Output of a DFT surrogate for real and hypothetical materials.

Calculations on VCoP(11-21) (space group P-62m) with ML-r²SCAN yield an adsorption energy of H by r2SCAN of -1.04 eV. With ML-r²SCAN+rVV10 with HSE06 band edges, we obtain for SiC2N4(100) (Pn-3m) with a Cu2CdSiTe4(001) (I-42m) overlayer a valence offset (film less substrate) of 2.20 eV.